Estimates for ideal, clean interfaces

Compound	Method	Remark	Interfacial work of separation [J/m²]
KHoS2(10-14)/Na2Te(111) interface	estimated r2SCAN+rVV10	-	0.46
Mo2C(101)/V(100) interface	estimated r2SCAN+rVV10	-	5.94
NbB(001)/SrMg(110) interface	estimated r2SCAN+rVV10	-	1.88
MoSi2(001)/As2Te3(001) interface	estimated r2SCAN+rVV10	this method failed a lab check: work of separation	1.19
ThN(100)/NdZn(111) interface	estimated r2SCAN+rVV10	-	1.93
Ibam SiS2(100) on P63/mmc LiO(0001)	estimated r2SCAN+rVV10	-	0.23
PdGe(101)/YZn(100) interface	estimated r2SCAN+rVV10	-	3.12
Au2O3(110)/RbNdSe2(0001) interface	estimated r2SCAN+rVV10	-	0.96
In(101)/MoGe2(100) interface	estimated r2SCAN+rVV10	-	1.82
CuAlTe2(001)/RbSmO2(0001) interface	estimated r2SCAN+rVV10	-	0.46
1T'-MoTe2(001)/CaZn2As2(10-11) interface	estimated r2SCAN+rVV10	this method failed a lab check: work of separation	0.36
Hf5Ge3(10-10)/MgPd(110) interface	estimated r2SCAN+rVV10	-	3.23
R-3c Ni3C(01-12) on Pm-3m NdB6(111)	estimated r2SCAN+rVV10	-	3.15
Cmcm YGe3(010) on P63mc MgTe(11-20)	estimated r2SCAN+rVV10	this method failed a lab check: work of separation	0.75
Pa(110)/CaZn2As2(0001) interface	estimated r2SCAN+rVV10	this method failed a lab check: work of separation	2.3
Pd3S(001)/La2Zr2O7(110) interface	estimated r2SCAN+rVV10	this method failed a lab check: work of separation	0.87
Fmmm Cs2P3(001) on C2/m HgCdO2(11-1)	estimated r2SCAN+rVV10	-	0.47
hexagonal MoTe2(0001)/Ba2PCl(0001) interface	estimated r2SCAN+rVV10	-	0.16
tetragonal MoO2(101)/YSi(010) interface	estimated r2SCAN+rVV10	-	2.94
Al3Sc(111) deposited on zircon-type ZrSiO4(100)	estimated r2SCAN+rVV10	this method failed a lab check: a work of adhesion's change between two substrates	1.09
SrSb2O6(11-20)/monoclinic Al2O3(100) interface	estimated r2SCAN+rVV10	-	1.63
4H SiC(11-20)/Ca3Ti2O7(110) interface	estimated r2SCAN+rVV10	-	2.03
cubic TaN(100)/Cs2HgO2(001) interface	estimated r2SCAN+rVV10	this method failed a lab check: work of separation	0.47
YbHg(111)/ScPdSb(100) interface	estimated r2SCAN+rVV10	this method failed a lab check: work of separation	1.75
P(010)/Cu3TaS4(110) interface	estimated r2SCAN+rVV10	-	0.55
W(110) deposited on FeB-type TiSi(001)	estimated r2SCAN+rVV10	this method has passed no lab check, and failed one on pairs that react	3.98
TbHg(100)/TmIn3(100) interface	estimated r2SCAN+rVV10	-	2.38
Nb2B3(010)/ZnAs(010) interface	estimated r2SCAN+rVV10	this method failed a lab check: work of separation	2.45
BaAg5(10-10)/VTc(111) interface	estimated r2SCAN+rVV10	-	2.63
Fm-3m Pd(110) on P63/mmc ScTe(10-11)	estimated r2SCAN+rVV10	-	3.77
Ca3BiN(100)/LiOH(001) interface	estimated r2SCAN+rVV10	-	1.12
NaAlF4(010)/GdAlO3(001) interface	estimated r2SCAN+rVV10	-	1.11